Co2CuGeTe4 [#82] by ML-r2SCAN+rVV10 → reflectivity at 450 nm 38.7 %
rhodium zinc gallium germanide (Rh4Zn2GaGe) [#123] by ML-r2SCAN → reflectivity at 450 nm 49.6 %